Estimated by a model fitted to DFT

wurtzite GaN, Te_N–Ca_Ga complex by ML-hybrid DFT (HSE06) → binding energy of the complex for Ca_Ga^{0} + Te_N^{+} → (Ca_Ga-Te_N)^{+} (> 0 is attractive) 1.03 eV
zinc-blende SiGe, Na_i–Pd_Si complex, an ordered alloy by estimated hybrid DFT (HSE06) → binding energy of the complex for Pd_Si^{-} + Na_i^{+} → (Pd_Si-Na_i)^{0} (> 0 is attractive) 0.51 eV
zinc-blende InP (F-43m), As on In's site next to Y on In's site by ML-predicted hybrid DFT (HSE06) → binding energy of the complex for As_In^{0} + Y_In^{0} → (As_In-Y_In)^{0} (> 0 is attractive) 0.22 eV
Si-I, Zn_Si–Ag_Si complex by estimated hybrid DFT (HSE06) (remark: shallow levels aren't counted) → E(-/0) - E_VBM 0.42 eV